Estimates, from a fitted model

# ML-estimated band gap [eV]; ML-estimated atomic volume [Å³]; ML-estimated formation enthalpy [eV/atom]
Sn0.91Ge0.09Se: 0.84 27 -0.43
CuBiSBr2: 1.13 25 -0.55
TiSe2O8: 3.32 13.2 -1.36
Y3SbS7: 1.91 22 -1.71
Ba3WO5F2: 3.87 16.9 -3.23
Ga0.1In0.9Te0.45Se0.35S0.2: 1.06 29 -0.51
HfLiBr5: 3.98 29 -1.67
Cs2NdSbAgBr9: 2.77 36 -1.47
Pb0.6Cd0.4I2: 2.64 39 -0.63
Mg0.06Zn0.94AgPS4: 2.76 21 -0.53
LaCl1.8Br1.2: 6.27 28 -2.63
Hg3S2H2: 2.10 19.4 -0.08
C3BrO: 3.08 17.0 -0.03
Ag2H12Ni3O3Br2S6 (P2/c, monoclinic): 2.13 13.9 -0.56
K3PS3: 3.53 28 -1.19
Ni0.11Fe1.89O3: 2.12 10.1 -1.68